Approximate values: calculated results with some random noise added.

For a pair made of a Mg substitutional on Zr and an O vacancy in monoclinic ZrO2 (#14), we find the approximate HSE06 pair binding energy (> 0 is attractive) for neutral pair from neutral constituents to be 6.87 eV.
If you need the pair binding energy (> 0 is attractive) for neutral pair from neutral constituents for a pair made of a Zn substitutional on Ga and H in an interstitial position in cubic GaP, approximate HSE06 gives 2.5 eV.
Going by approximate HSE06, the pair binding energy (> 0 is attractive) for neutral pair from neutral constituents for a pair made of an Al substitutional on Hf and Cu in an interstitial position in monoclinic HfO2 (#14) should be about 5.16 eV.
Approximate HSE06 | a pair made of an Al substitutional on Ge and a N substitutional on O in quartz-type GeO2 | pair binding energy (> 0 is attractive) for neutral pair from neutral constituents | 1.38 eV
For Cl on S's site next to Ti on Mo's site in 2H-MoS2 (P63/mmc), approximate HSE06 gives the pair binding energy (> 0 is attractive) for neutral pair from neutral constituents as 1.41 eV.
Approximate HSE06 | Ti on Hf's site next to a vacancy of Hf in HfO2 (Pca21) (remark: the host may rearrange around Ti_Hf–v_Hf(0); Ti_Hf–v_Hf can rearrange into a lower defect; v_Hf(0) can rearrange into a lower defect; the host may rearrange around v_Hf(0); v_Hf can rearrange into a lower defect) | pair binding energy (> 0 is attractive) for neutral pair from neutral constituents | 0.4 eV
For a pair made of a Mg substitutional on Ga and a N substitutional on O in beta-Ga2O3, the pair binding energy (> 0 is attractive) for neutral pair from neutral constituents expected from approximate HSE06 is about 1.09 eV.
The short answer is that the approximate HSE06 pair binding energy (> 0 is attractive) for neutral pair from neutral constituents for a pair made of a Zr substitutional on Sc and a Zr substitutional on Sc in C-type Sc2O3 is about 1.16 eV.
Checked the approximate HSE06 pair binding energy (> 0 is attractive) for neutral pair from neutral constituents for a pair made of a substitutional B impurity and a substitutional S impurity in cubic diamond (C) and got about 4.75 eV.
The entry for a pair made of a S substitutional on O and a Sn substitutional on Hf in monoclinic HfO2 (#14) (remark: a level of S_O–Sn_Hf may be missing) records the approximate HSE06 pair binding energy (> 0 is attractive) for neutral pair from neutral constituents as 0.81 eV.
With the approximate HSE06 functional, the pair binding energy (> 0 is attractive) for neutral pair from neutral constituents for As on B's site next to interstitial H in cubic BAs (F-43m) works out to about 1.12 eV.
The pair binding energy (> 0 is attractive) for neutral pair from neutral constituents obtained with approximate HSE06 for F on O's site next to Si on Ge's site in α-quartz GeO2 (P3121) is 0.28 eV.
At the approximate HSE06 level, the pair binding energy (> 0 is attractive) for neutral pair from neutral constituents for a pair made of an In substitutional on Sn and H in an interstitial position in rutile SnO2 is about 2.8 eV.
